# Learned estimates of DFT results for materials that may not exist (not simulated directly)

Crystal; Space group; Method; Phonon-limited resistivity at 300 K [μΩ cm]
Mn2SiZn; Pmmm; ML-DFT (PBEsol); 32.9